Properties predicted by machine learning for real and hypothetical materials.

formula; symmetry; functional; shear wave velocity [km s⁻¹]
cubic Y₃AlO; Pm-3m; ML-r2SCAN meta-GGA; 3.35
rhombohedral Sc₃Ni₂Al₇; R-3m; ML-r2SCAN meta-GGA; 4.58
BaCo2Se3; Cmcm; ML-r2SCAN meta-GGA; 1.65
tetragonal CaGaGe₂Si; I4mm; ML-r2SCAN meta-GGA; 2.33
triclinic CaLaThB₃N₆; P-1; ML-r2SCAN meta-GGA; 3.18
monoclinic Ni₃RhPt₂; P2/m; ML-r2SCAN meta-GGA; 2.68
monoclinic Ag₂Hg₇P₈I₆; C2/m; ML-r²SCAN+rVV10; 1.55
orthorhombic Cd₃Fe₃Sn₆Pd₁₁; Cmcm; ML-r2SCAN meta-GGA; 1.91
monoclinic Ca₂S₃O₈; C2/c; ML-r²SCAN+U; 2.45
trigonal Eu₃In₂SnBi₆; P-3m1; ML-r²SCAN+rVV10; 1.38
monoclinic Y₆Al₉In₆Fe; P2₁/c; ML-r2SCAN meta-GGA; 2.93
orthorhombic CaSn₂Se₂(PSe₄)₂; Fddd; ML-r2SCAN meta-GGA; 1.58
triclinic GeB₆F₁₆; P-1; ML-r²SCAN+rVV10; 1.68
orthorhombic Ca₃In₂Si₂O₁₀; Immm; ML-r2SCAN meta-GGA; 3.67
orthorhombic Mg₈B₅N₁₀Cl; Imma; ML-r2SCAN meta-GGA; 3.65
hexagonal Nb₅Au₄; P6₃/mcm; ML-r2SCAN meta-GGA; 2.13
tetragonal Y₂CoAl₄Si₂; I4/mmm; ML-r2SCAN meta-GGA; 4.27
monoclinic YAg₈Zn₄; C2/m; ML-r2SCAN meta-GGA; 1.76
orthorhombic Ba₄Sr₃Ca₃Tm₂Mg₂; Cmmm; ML-r2SCAN meta-GGA; 1.52
hexagonal Y₇Ni₃; P6₃mc; ML-r2SCAN meta-GGA; 1.75
tetragonal Ba₃Mg₅ZrPt₁₀; P4mm; ML-r2SCAN meta-GGA; 1.76
cubic NiAu₇; Fm-3m; ML-r2SCAN meta-GGA; 1.141
triclinic Sr₃Ga₂O₆; P1; ML-r2SCAN meta-GGA; 2.73
CoPd7; I4/mmm; ML-r2SCAN meta-GGA; 2.39